Surrogate-model predictions

Formula, Method, Remark, Work of separation [J/m²]
AgMg(110) on TaSi₂(0001), ML-estimated r²SCAN+rVV10, "this method has passed no lab check, and failed one on pairs that react", 2.42
NaF(100) on an AcCl₃(10-10) substrate, ML-estimated r²SCAN+rVV10, -, 0.17
Li(110) on a TiB(001) substrate, ML-estimated r²SCAN+rVV10, -, 2.57
P42/mnm CrO2(100) on P-3m1 SiTe2(01-11), ML-estimated r²SCAN+rVV10, -, 0.69
Ru(0001) on a Ga₂AsP(001) [zincblende (100)] substrate, ML-estimated r²SCAN+rVV10, this method failed a lab check: work of separation, 2.7
NiAs(10-11) on a Zn(0001) substrate, ML-estimated r²SCAN+rVV10, -, 1.85
Ni₃Sn₄(20-1) on an Al(100) substrate, ML-estimated r²SCAN+rVV10, -, 2.18
Sc₂C(0001) on an YNi₂(111) substrate, ML-estimated r²SCAN+rVV10, -, 2.54
ScGe₂(010) on a WSi₂(110) substrate, ML-estimated r²SCAN+rVV10, -, 3
hexagonal C(0001) on a TaB(010) substrate, ML-estimated r²SCAN+rVV10, -, 1.66
Tl(0001) on SnO₂(110), ML-estimated r²SCAN+rVV10, this method failed a lab check: a work of adhesion's change between two substrates, 1.07
TiB(001) on a Pd₂Ge(10-10) substrate, ML-estimated r²SCAN+rVV10, -, 3.74
TiSb₂(110) on a CaSO₄(001) substrate, ML-estimated r²SCAN+rVV10, this method failed a lab check: work of separation, 0.49
BaMg₂Bi₂(0001) on a tetragonal BaTiO₃(100) substrate, ML-estimated r²SCAN+rVV10, -, 1.35
Ti₅Si₄(001) on a δ-NbN(100) substrate, ML-estimated r²SCAN+rVV10, -, 2.27
Fm-3m Pt(100) on P-3m1 NiTe2(0001), ML-estimated r²SCAN+rVV10, -, 2.49
Fm-3m Pb(111) on P63/mcm Nb5N6(0001), ML-estimated r²SCAN+rVV10, -, 1.62
Ni(110) on a Co₂FeAl(111) substrate, ML-estimated r²SCAN+rVV10, -, 5.03
Pm-3m SrZrO3(100) on I4/mmm Ba2PbO4(001), ML-estimated r²SCAN+rVV10, -, 2.57
Im-3m W(100) on I4/mmm Ba4Sb2O(001), ML-estimated r²SCAN+rVV10, this method failed a lab check: work of separation, 1.58
TiC(100) on a Tl₂PtCl₆(100) substrate, ML-estimated r²SCAN+rVV10, this method failed a lab check: work of separation, 0.38
PdGa(110) on a Ni₃P(110) substrate, ML-estimated r²SCAN+rVV10, -, 2.55
Fm-3m YH2(111) on Fm-3m LaTe(100), ML-estimated r²SCAN+rVV10, -, 0.94
VRh₃(100) on a TiB₂(10-12) substrate, ML-estimated r²SCAN+rVV10, -, 5.15
Fm-3m TaN(100) on I4/m Ta4N5(100), ML-estimated r²SCAN+rVV10, -, 2.58
ZrGe₂(001) on a Pd₁₆S₇(110) substrate, ML-estimated r²SCAN+rVV10, -, 2.92
Au₂O₃(100) on an ε-GaSe(0001) substrate, ML-estimated r²SCAN+rVV10, -, 0.46
P41212 TeO2(110) on C2/c BiO2(111), ML-estimated r²SCAN+rVV10, -, 0.93
ThGe(100) on a CaPtO₃(011) substrate, ML-estimated r²SCAN+rVV10, this method failed a lab check: work of separation, 2.81
Au(111) on a Sr₃GaN₃(0001) substrate, ML-estimated r²SCAN+rVV10, this method failed a lab check: work of separation, 1.37
Ti₅Se₄(100) on a ScF₃(110) substrate, ML-estimated r²SCAN+rVV10, this method failed a lab check: work of separation, 0.76
GdAlO₃(001) on a CsF(110) substrate, ML-estimated r²SCAN+rVV10, -, 0.61